Estimated by a model fitted to DFT

Calculations on ZnTe(110) grown on SrO(100) with estimated r2SCAN+rVV10 yield a work of separation of 0.37 J/m². Calculations on R-3m Bi3Se4(0001) on P21/m ZrS3(001) with estimated r2SCAN+rVV10 (remark: this method failed a lab check: work of separation) yield a work of separation of 0.3 J/m². Calculations on A15 W(110) grown on PdTe2(0001) with estimated r2SCAN+rVV10 yield a work of separation of 2.69 J/m². With estimated r2SCAN+rVV10, we obtain for Pnma BaCl2(100) on Fm-3m PbTe(100) a work of separation of 0.46 J/m². Calculations on AcH2(110) grown on W2C(010) with estimated r2SCAN+rVV10 yield a work of separation of 2.16 J/m². With estimated r2SCAN+rVV10, we obtain for IrP3(100) grown on trigonal Si3N4(10-10) a work of separation of 2.52 J/m². With estimated r2SCAN+rVV10, we obtain for HfIr3(111) grown on PdCoO2(0001) a work of separation of 5.5 J/m². Calculations on BaMoO3(110) grown on PbTe(110) with estimated r2SCAN+rVV10 (remark: this method failed a lab check: work of separation) yield a work of separation of 0.69 J/m². Calculations on Hf5Si3(10-10) grown on BiAlO3(11-20) with estimated r2SCAN+rVV10 (remark: this method failed a lab check: work of separation) yield a work of separation of 4.12 J/m². With estimated r2SCAN+rVV10, we obtain for Pb(001) on top of Ti-terminated Ti5Si3(10−11) (remark: this method has passed no lab check, and failed one on pairs that react) a work of separation of 1.91 J/m². Calculations on TiRu(111) grown on Ag2BaS2(0001) with estimated r2SCAN+rVV10 (remark: this method failed a lab check: work of separation) yield a work of separation of 2.65 J/m². With estimated r2SCAN+rVV10, we obtain for Cu3TaS4(100) grown on Cu2ZnSnS4(001) a work of separation of 1.27 J/m². With estimated r2SCAN+rVV10, we obtain for tetragonal BaTiO3(110) grown on cubic La2O3(110) a work of separation of 1.72 J/m². Calculations on Cmc21 MoP2(010) on Pm-3m KHgF3(100) with estimated r2SCAN+rVV10 (remark: this method failed a lab check: work of separation) yield a work of separation of 1.47 J/m². With estimated r2SCAN+rVV10, we obtain for NbSi2(0001) grown on SiO2(101) [P41212] (remark: this method failed a lab check: work of separation) a work of separation of 2.23 J/m². With estimated r2SCAN+rVV10, we obtain for NiAl(110) grown on Ca3SiO(100) (remark: this method failed a lab check: work of separation) a work of separation of 1.29 J/m². Calculations on NbAu2(10-11) grown on Ir(111) with estimated r2SCAN+rVV10 yield a work of separation of 4.35 J/m². Calculations on GaAs(110) grown on SrPo(100) with estimated r2SCAN+rVV10 yield a work of separation of 0.34 J/m². With estimated r2SCAN+rVV10, we obtain for P-3m1 MgCl2(0001) on Imma MgB7(001) a work of separation of 0.29 J/m². Calculations on Pb(001) on La2SiO5(100) (X1 oxyorthosilicate structure) with estimated r2SCAN+rVV10 (remark: this method failed a lab check: a work of adhesion's change between two substrates) yield a work of separation of 0.57 J/m². With estimated r2SCAN+rVV10, we obtain for Ag(001) on top of B-terminated Mo2B(001) (remark: this method has passed no lab check, and failed one on pairs that react) a work of separation of 2.46 J/m². Calculations on Pt(100) grown on cubic CdS(111)A with estimated r2SCAN+rVV10 (remark: this method failed a lab check: work of separation) yield a work of separation of 2.12 J/m². Calculations on Au(001) on top of baddeleyite-type ZrO2(111) with estimated r2SCAN+rVV10 (remark: this method failed a lab check: a work of adhesion's change between two substrates) yield a work of separation of 0.73 J/m². Calculations on PrCd(111) grown on SrSb2O6(11-20) with estimated r2SCAN+rVV10 (remark: this method failed a lab check: work of separation) yield a work of separation of 3.45 J/m².